Estimates for ideal, clean interfaces

ML-predicted r2SCAN+rVV10 run on cubic La(110) grown on monoclinic MoTe2(001) finished: interfacial work of separation = 1.6 J/m^2
ML-predicted r2SCAN+rVV10 run on TiW(100) [bcc (100)] grown on TiSi2(111) [Fddd] finished: interfacial work of separation = 4 J/m^2
ML-predicted r2SCAN+rVV10 run on LuPd(110) grown on Cu2HgGeS4(103) (remark: this method failed a lab check: work of separation) finished: interfacial work of separation = 2.1 J/m^2
ML-predicted r2SCAN+rVV10 run on Ir2Si(001) grown on NdRhO3(100) (remark: this method failed a lab check: work of separation) finished: interfacial work of separation = 2.9 J/m^2
ML-predicted r2SCAN+rVV10 run on Ni(100) grown on Nb6C5(11-1) finished: interfacial work of separation = 3.6 J/m^2
ML-predicted r2SCAN+rVV10 run on YIr2(111) grown on Cu3Au(100) finished: interfacial work of separation = 3.4 J/m^2
ML-predicted r2SCAN+rVV10 run on NiGe(001) grown on HfMo2(100) finished: interfacial work of separation = 4.4 J/m^2
ML-predicted r2SCAN+rVV10 run on CaZn2As2(0001) grown on ScCl3(0001) finished: interfacial work of separation = 0.2 J/m^2
ML-predicted r2SCAN+rVV10 run on interface between Ta(110) and LiCl(001) (remark: this method failed a lab check: a work of adhesion's change between two substrates) finished: interfacial work of separation = 0.3 J/m^2
ML-predicted r2SCAN+rVV10 run on Ir2P(100) grown on ZnGa2O4(100) (remark: this method failed a lab check: work of separation) finished: interfacial work of separation = 2.2 J/m^2
ML-predicted r2SCAN+rVV10 run on P4/mmm CoPt(100) on C2/m TaTe2(20-1) finished: interfacial work of separation = 1.7 J/m^2
ML-predicted r2SCAN+rVV10 run on MgAl2O4(110) grown on TiNiSn(110) finished: interfacial work of separation = 2.1 J/m^2
ML-predicted r2SCAN+rVV10 run on Hf2Ge(101) grown on KSnAs(10-10) (remark: this method failed a lab check: work of separation) finished: interfacial work of separation = 1.3 J/m^2
ML-predicted r2SCAN+rVV10 run on P-3m1 La2O2Se(0001) on Fm-3m MnS(100) finished: interfacial work of separation = 1.1 J/m^2
ML-predicted r2SCAN+rVV10 run on orthorhombic perovskite BaTiO3(100) grown on Si(110) finished: interfacial work of separation = 1.7 J/m^2
ML-predicted r2SCAN+rVV10 run on NiB(111) grown on KAuO2(001) (remark: this method failed a lab check: work of separation) finished: interfacial work of separation = 0.5 J/m^2
ML-predicted r2SCAN+rVV10 run on P-4m2 CdZnTe2(112) [zincblende (110)] on P42/mnm TiO2(110) finished: interfacial work of separation = 0.6 J/m^2
ML-predicted r2SCAN+rVV10 run on CuAl2(211) grown on SiC(100) [F-43m] (remark: this method failed a lab check: work of separation) finished: interfacial work of separation = 4.2 J/m^2
ML-predicted r2SCAN+rVV10 run on InNbO4(010) grown on MgPdF6(01-12) finished: interfacial work of separation = 0.8 J/m^2
ML-predicted r2SCAN+rVV10 run on InP(110) grown on InNbO4(110) finished: interfacial work of separation = 0.9 J/m^2
ML-predicted r2SCAN+rVV10 run on ThP(100) grown on BaNb7O9(001) finished: interfacial work of separation = 2 J/m^2
ML-predicted r2SCAN+rVV10 run on interface between Ni(001) and Ta-terminated Ta2N(10−11) (remark: this method has passed no lab check, and failed one on pairs that react) finished: interfacial work of separation = 5.2 J/m^2
ML-predicted r2SCAN+rVV10 run on I4/mmm WSi2(110) on P63/mmc WSe2(0001) (remark: this method failed a lab check: work of separation) finished: interfacial work of separation = 0.6 J/m^2
ML-predicted r2SCAN+rVV10 run on Pm-3m CuAu3(111) on P63/mmc Sr(0001) finished: interfacial work of separation = 2.3 J/m^2
ML-predicted r2SCAN+rVV10 run on Fd-3m TiW(111) [bcc (111)] on Pmmn CuTe(001) finished: interfacial work of separation = 2.5 J/m^2
ML-predicted r2SCAN+rVV10 run on Ru(10-10) grown on Pd(110) finished: interfacial work of separation = 4.3 J/m^2
ML-predicted r2SCAN+rVV10 run on CoCr2O4(100) grown on BaSnO3(100) finished: interfacial work of separation = 2 J/m^2
ML-predicted r2SCAN+rVV10 run on CoSi(100) grown on AgCd2GaS4(100) (remark: this method failed a lab check: work of separation) finished: interfacial work of separation = 1.3 J/m^2
ML-predicted r2SCAN+rVV10 run on Mo(110) grown on SrSnO3(001) (remark: this method failed a lab check: work of separation) finished: interfacial work of separation = 3.1 J/m^2
ML-predicted r2SCAN+rVV10 run on interface between Hf(0001) and RuO2(110) (remark: this method has passed no lab check, and failed one on pairs that react) finished: interfacial work of separation = 5.7 J/m^2
ML-predicted r2SCAN+rVV10 run on Pm-3m LaPd3(111) on P63/m Si3N4(10-10) (remark: this method failed a lab check: work of separation) finished: interfacial work of separation = 2.4 J/m^2
ML-predicted r2SCAN+rVV10 run on LaBi(100) grown on MoP(10-11) finished: interfacial work of separation = 1.9 J/m^2